Surrogate-model predictions

CoAl(110) on Bi2O3(010) (bismite structure) by surrogate r2SCAN+rVV10 (remark: this method failed a lab check: a work of adhesion's change between two substrates) -> work of interfacial separation per unit area 1.16 J/m2
FeNi₃(100) (Pm-3m) on a HgIn(11-20) (R-3m) substrate by surrogate r2SCAN+rVV10 -> interface separation energy 2.44 J/m2
F-43m GaAs(111)B on Imm2 SrSi6N8(010) by surrogate r2SCAN+rVV10 -> interface separation energy 0.89 J/m2
P4/mcc TaTe4(100) on P63/mmc Os(0001) by surrogate r2SCAN+rVV10 -> interface separation energy 1.61 J/m2
Co(111) (Fm-3m) on a Te₃SeO₈(001) (P-1) substrate by surrogate r2SCAN+rVV10 (remark: this method failed a lab check: work of separation) -> interface separation energy 1.53 J/m2
YGe(010) (Cmcm) on a Ru₅Si₃(110) (Pbam) substrate by surrogate r2SCAN+rVV10 -> interface separation energy 3.47 J/m2
NaTaO₃(001)/Li(110) interface by surrogate r2SCAN+rVV10 (remark: this method failed a lab check: a work of adhesion's change between two substrates) -> work of interfacial separation per unit area 1.39 J/m2
YSi(111)/Cu(111) interface by surrogate r2SCAN+rVV10 (remark: this method has passed no lab check, and failed one on pairs that react) -> work of interfacial separation per unit area 2.42 J/m2
P6/mmm NbAu2(11-20) on Fm-3m Pd(111) by surrogate r2SCAN+rVV10 -> interface separation energy 4.04 J/m2
P6/mmm YCu5(0001) on P-3m1 TiTe2(0001) by surrogate r2SCAN+rVV10 -> interface separation energy 1.47 J/m2
CeO₂(110) (Fm-3m) on a CaCN₂(11-20) (R-3m) substrate by surrogate r2SCAN+rVV10 -> interface separation energy 1 J/m2
IrSi(011) (Pnma) on a TmAu(100) (Pm-3m) substrate by surrogate r2SCAN+rVV10 -> interface separation energy 3.66 J/m2